# Properties predicted by machine learning for possibly hypothetical materials (not simulated directly)

Within ML-r2SCAN+rVV10, amorphous Si10Ti5Al85 (remark: a learned potential made the glass) is found to have a mass density of 3.44 g/cm^3. The iron self-interstitial in ordered FeSe1.5S0.5 (Pm) was studied in ML-HSE06 hybrid DFT (remark: further charges may be stable), where its transition level ε(+1/0) measured from the VBM equals 1.07 eV. Sulfur-site carbon in WS2 (P6_3/mmc) was studied in ML-r2SCAN+rVV10 with HSE06 band edges (remark: further charges may be stable), where its transition level ε(0/-1) measured from the VBM equals 0.48 eV. Within ML-r2SCAN+U, Ag4NiTeO6 (C2) is found to have an E_f of -0.75 eV per atom. The (21-30) surface of Ti3Pb (P63/mmc) was studied in ML-r2SCAN meta-GGA, where its work function equals 4.04 eV. the ZrRu2O6 (010) surface (Pmn2_1) was studied in ML-r2SCAN meta-GGA, where its work function equals 5.77 eV. Mg2LuTaO6 (P2_1/m) was studied in ML-r2SCAN+U, where its estimated energy gap equals 4.31 eV. Within ML-r2SCAN meta-GGA, the YFeGe2 (100) surface (P2_1/m) is found to have a work function of 3.36 eV. amorphous HfO2 with a crystalline OsAlN2 overlayer, with 7 O/nm² at the interface was studied in ML-r2SCAN meta-GGA (remark: a learned potential made the glass), where its unrelaxed work of adhesion equals 4.11 J m-2. Within ML-HSE06 hybrid DFT, Ba2CoO4 (Pnma) is found to have an estimated energy gap of 3.14 eV. The (111) surface of TiIrSn (Pnma) was studied in ML-r2SCAN meta-GGA, where its work function equals 4.20 eV. the ZnNb4C4 (130) surface (Cmc2_1) was studied in ML-r2SCAN meta-GGA, where its work function equals 3.89 eV. a-SiO2/a-HfO2 (Ti oxide layer, 10.9×10¹⁴ cations cm⁻²) was studied in ML-r2SCAN meta-GGA (remark: a learned potential made the glass; this method failed a lab check; the HfO2 is largely crystalline), where its ΔVth equals -0.090 V. Within an ML model of a dielectric-dependent hybrid+SOC, the junction between YAlxSc1−xO3 (x = 0.5) and BaxPb1−xTiO3 (x = 0.5) (substrate: BaZr0.5Sn0.5O3(001)) (remark: this method failed a lab check) is found to have a CBO (second layer − the first layer) of -2.81 eV. LaCd3Si3WIO13 (Pc) was studied in ML-r2SCAN meta-GGA, where its compression modulus equals 81 GPa. Ag2BiAlS4 (Pmn2_1) was studied in ML-r2SCAN meta-GGA, where its compression modulus equals 48.1 GPa.